Crystal & Space group & Case & Theory & Result \\
\hline
FeAu₂RhO₄ & P2/m & (001) facet & an ML model of the study of adsorption in HSE06+D4 (starting from r²SCAN's structures) & energy of adsorption of CO from the D4-corrected HSE06 hybrid functional -1.72 eV \\
RbFe₄Se₂ & Cmmm & (100) facet & ML-RPBE & OH adsorption energy (RPBE) -0.28 eV \\